Task: estimate the ML-r2SCAN+rVV10 result for amorphous Hf89W11 oxide (remark: a learned potential made the glass).
Answer: per-atom formation energy -3.50 eV per atom

Task: estimate the ML-DD-RSH-CAM result for Ta on Sc's site in ScTaO4 (P2/c) (remark: further charges may be stable).
Answer: (-1/0) CTL above the VBM 6.17 eV